Surrogate-model predictions

ML-predicted HSE06 gives Hf on Ga's site next to Li on Zn's site in InGaZnO4 (P2/m) (an ordered alloy) a complex binding energy, Hf_Ga(+1) + Li_Zn(0) → Hf_Ga–Li_Zn(+1) of 0.15 eV. ML-HSE06 gives C on Si's site next to Li on Si's site in α-quartz SiO2 (remark: shallow levels aren't counted) a 0/-1 ionization level above the VBM of 2.37 eV. estimated HSE06 predicts that Mo occupying one Hf site adjacent to substitutional Zr on the Hf site in monoclinic HfO2 (remark: shallow levels aren't counted) has a +1/0 thermodynamic level below the CBM of 2.46 eV. ML-predicted HSE06 predicts that a complex of the Be_i defect and a single C atom replacing O at nearest-neighbour separation in bixbyite Y2O3 (remark: shallow levels aren't counted) has a (+1/0) level measured from the valence band maximum of 2.76 eV. ML-r2SCAN predicts that interstitial Br diffusion in CaF2 (Fm-3m) (fluorite-type, charge +1) has a migration barrier of 1.19 eV. ML-HSE06 gives a Li_Hf substitution paired with a vacant Zr site in Hf0.5Zr0.5O2 in hafnia's polar orthorhombic form, with Hf and Zr in alternate (001) planes (remark: shallow levels aren't counted) a E_C − ε(-4/-5) of 3.3 eV. ML-predicted HSE06 predicts that the B_Si-H_i pair in ZrSiO4 (I41/amd) has a binding energy (Fermi level at mid-gap) of 1.18 eV. ML-HSE06 predicts that a nearest-neighbor pair of a Fe_B substitution and substitutional Be on the B sublattice in bulk hexagonal BN has an energy lowering upon pairing, Be_B(-1) + Fe_B(-1) → Be_B–Fe_B(-2) of -0.76 eV. ML-HSE06 gives the nearest-neighbour configuration of Pt at a site normally held by Si and B substituting for Si in 4H-SiC (remark: shallow levels aren't counted) a -2/-3 thermodynamic level below the CBM of 0.17 eV. ML-HSE06 predicts that the S_N-Cu_i pair in wurtzite GaN (P63mc) has a defect-pair binding energy for S_N(+1) + Cu_i(-1) → S_N–Cu_i(0) of 0.81 eV. estimated HSE06 predicts that P on the S sublattice as a nearest neighbour of substitutional Mg on the Zn site in cubic ZnS (remark: shallow levels aren't counted) has a 0/-1 ionization level above the VBM of 0.88 eV. ML-predicted HSE06 gives a nearest-neighbor pair of Se replacing an O atom and C in place of one O atom in α-Al2O3 a binding energy associated with C_O(-1) + Se_O(0) → C_O–Se_O(-1) of 0.55 eV. estimated HSE06 gives N on the Sb site beside Mg on the Ga site in GaSb-I a fixed-charge binding energy (q = -1) of 0.83 eV. estimated HSE06 gives a nearest-neighbor pair of an O_i interstitial and a Sc_Si substitution in β-Si3N4 (remark: shallow levels aren't counted) a -1/-3 thermodynamic level (from VBM) of 3.08 eV. estimated HSE06 predicts that the Fe interstitial immediately neighbouring a single P atom replacing Ga in beta-Ga2O3 (C2/m) (remark: shallow levels aren't counted) has a transition level above valence band (+2/+1) of 3.15 eV. estimated HSE06 gives Cr(i)^+3 in Si2N2O (orthorhombic) a migration energy of 0.69 eV.